{"formula": "rhombohedral aluminum nitride (AlN)", "sg": "No. 160", "case": "(11-20) slab, from the bulk band edges", "xc": "ML-r²SCAN", "ionisation energy [eV]": 6.21}
{"formula": "crystalline TaAlN2 on amorphous ZrO2", "xc": "ML-r²SCAN", "remark": "a learned potential made the glass", "ideal work of separation with unrelaxed surfaces [J m⁻²]": 2.73}